Surrogate-model predictions

1. P63/mmc Ru(10-10) on P6/mmm NbAu2(10-11): surrogate r2SCAN+rVV10 interface separation energy 4.48 J m⁻²